At the ML-HSE06 with spin–orbit coupling level, the junction between GaAsSb (Sb fraction 0.5) and Al0.25Ga0.75As0.25Sb0.75 (substrate: InAs0.025P0.975(110)) (remark: this method failed a lab check) shows a VBO (GaAs0.5Sb0.5 relative to Al0.25Ga0.75As0.25Sb0.75) of -0.17 eV.
According to ML-HSE06 with spin–orbit coupling, GaSb/GaP0.125Sb0.875 on InAs(110) (remark: this method failed a lab check) has a VBO (GaSb relative to GaP0.125Sb0.875) of 0.06 eV.
According to ML-HSE06 with spin–orbit coupling, the junction between AlGaN (Al fraction 0.125) and In0.125Al0.5625Ga0.3125N (substrate: GaN(0001)) (remark: this method failed a lab check) has a VBO (Al0.125Ga0.875N relative to In0.125Al0.5625Ga0.3125N) of 0.13 eV.
According to ML-HSE06 with spin–orbit coupling, the junction between AlSb and InAlSb (In fraction 0.1875) (substrate: In0.75Ga0.25Sb(001)) (remark: this method failed a lab check) has a VBO (AlSb relative to In0.1875Al0.8125Sb) of -0.03 eV.
At the ML-HSE06 with spin–orbit coupling level, the junction between InGaAs (In fraction 0.6875) and In0.5Al0.0625Ga0.4375As (substrate: GaSb(001)) (remark: this method failed a lab check) shows a VBO (In0.6875Ga0.3125As relative to In0.5Al0.0625Ga0.4375As) of -0.03 eV.
At the ML-HSE06 with spin–orbit coupling level, the junction between AlGaAs (Al fraction 0.9375) and In0.25Al0.125Ga0.625As (substrate: GaAs(001)) (remark: this method failed a lab check) shows a VBO (Al0.9375Ga0.0625As relative to In0.25Al0.125Ga0.625As) of -0.57 eV.
According to ML-HSE06 with spin–orbit coupling, GaAs/In0.75Ga0.25As on GaSb(001) (remark: this method failed a lab check) has a VBO (GaAs relative to In0.75Ga0.25As) of 0.24 eV.
According to ML-HSE06 with spin–orbit coupling, the junction between AlAsSb (Sb fraction 0.5) and InAlAs (In fraction 0.75) (substrate: InP(110)) (remark: this method failed a lab check) has a VBO (AlAs0.5Sb0.5 relative to In0.75Al0.25As) of 0.01 eV.